Cu3Sb (#59), copper vacancy (V_Cu) diffusion, path: the easiest / ML-r²SCAN on a learned potential's paths / migration barrier: 0.40 eV